Estimated by a model fitted to DFT

Calculations on Im-3m Cs(110) on P63/mcm Nb5N6(10-10) with estimated r²SCAN+rVV10 yield a work of separation of 0.95 J m-2.